# Properties predicted by machine learning

ZrS(001) (P4/nmm) grown on W(111) (Im-3m) by ML-r2SCAN+rVV10 (remark: this method failed a lab check) -> work of separation 2.3 J/m²
Sc16Te7SeS14O2 [Imm2] by ML-DFT-HSE06 -> estimated band gap 1.2 eV
KNiC13NF4 [P1] by ML-r2SCAN+rVV10 -> shear modulus 61 GPa
a-Zr27Ga5Te68 by ML-r2SCAN with HSE06's shift (remark: a learned potential made the glass; this method failed a lab check) -> estimated Tauc gap 1.1 eV
ZrB12(110) (Fm-3m)/RbLaO2(10-14) (R-3m) by ML-r2SCAN+rVV10 with HSE06 band edges (remark: this method failed a lab check) -> electron barrier 1.3 eV
La2ZrS5 [Pnma] by ML-r2SCAN and r2SCAN+rVV10 -> electronic permittivity 8
C17H16BrClN2Pt [P-1] by ML-r2SCAN+rVV10 (remark: without LO-TO splitting) -> highest zone-center phonon 3099 cm-1
β-Al1.5In0.25Ga0.25O3/β-Al1.25In0.25Ga0.5O3 heterostructure on β-AlGaO3(001) by an ML model of a dielectric-dependent hybrid+SOC (remark: this method failed a lab check) -> hole barrier from the first layer into the second -0.1 eV
Ra3Bi2O6 [I4/mmm] by ML-r2SCANh -> static dielectric constant 66
Zn2Si2SbAs3 [C2], Ir substitutional on Si by ML-r2SCAN with HSE06 band edges (remark: further charges may be stable) -> transition level above valence band (0/-1) 0.8 eV
Be2C [Fm-3m], Al substitutional on Be by ML-DFT-HSE06 (remark: further charges may be stable) -> transition level above valence band (+1/0) 1.9 eV
Ti2CCl2–Bi2Se3 monolayer interface by ML-r2SCAN+rVV10 with HSE06 band edges (remark: this method failed a lab check) -> electron barrier -0.6 eV
Sr3Zn3Ge3Se4O8 [Ama2] by ML-DFT-r2SCAN -> electronic permittivity by r2SCAN 4.2
amorphous Hf79Fe21 oxide by ML-r2SCAN+rVV10 (remark: a learned potential made the glass) -> formation energy -3.5 eV/atom
Ba4In2GeP4O18 [P21/c] by ML-DFT-r2SCAN -> hole mass 10 m_e
MnIn2AlO6 [P-6m2] by ML-DFT-r2SCAN -> static dielectric constant 15
Sc8BiSb5 [I-4], (102) surface by ML-DFT-r2SCAN -> work function 3.6 eV
Si0.4375Ge0.5625/Si0.75Ge0.25 on Si0.25Ge0.75(110) by ML-HSE06+SOC (remark: this method failed a lab check) -> electron barrier from the first layer into the second -0.2 eV
CuBe2P2N5 [Cmc21] by ML-r2SCAN+rVV10 -> estimated band gap 2.7 eV
Tl6Ag2Te6PtSe2 [P4/mmm], (105) surface by ML-r2SCAN+rVV10 -> surface energy 0.4 J/m2
CaTe(100) (Fm-3m)/BAs(100) (F-43m) by ML-r2SCAN+rVV10 with HSE06 band edges -> valence offset (film less substrate) -1.0 eV
MgS/GaAs0.8125Sb0.1875 on ZnSe(001) by ML-HSE06+SOC (remark: this method failed a lab check) -> electron barrier from the first layer into the second -0.5 eV
Sr4Sm8MgZn3O20 [P-1] by ML-GW (G0W0 from r2SCAN) (remark: 4f levels left out) -> estimated band gap 5.3 eV
Rh3Te2 on 4H-SiC(000-1) by ML-r2SCAN with HSE06 band edges (remark: this method failed a lab check) -> electron barrier 1.3 eV
HgBeTe2 [I-42d], Al substitutional on Be by ML-DD-RSH-CAM (remark: further charges may be stable) -> transition level above valence band (+1/0) 2.1 eV
ZrAlZn13CrNi [C2/m] by ML-DFT-r2SCAN -> plasma frequency 3.2 eV
InLaF6 [R-3], (11-23) slab by ML-DFT-r2SCAN -> ionization potential 8.9 eV
amorphous SiO2/HfO2 with an oxide layer of 50% Lu and 50% V by ML-DFT-r2SCAN (remark: a learned potential made the glass; this method failed a lab check; the HfO2 is largely crystalline) -> threshold shift -0.12 V
Fe4Cr5Rh4 [P4/mmm] by ML-DFT-r2SCAN -> formation energy 0.0 eV/atom
Ga2O3(0001) (R-3c)/BaAl2O4(10-10) (P6322), lattice match 2 by ML-r2SCAN+rVV10 with HSE06 band edges -> valence offset (film less substrate) -0.3 eV
interface between crystalline NbRe and ZrO2, with 2 O/nm² at the interface by ML-DFT-r2SCAN (remark: a learned potential made the glass) -> unrelaxed work of separation 3.5 J/m²
amorphous 50.8Al2O3-15.8Y2O3-20SiO2-13.3ZrO2 (mol%) by ML-r2SCAN+rVV10 (remark: a learned potential made the glass) -> formation energy -3.4 eV/atom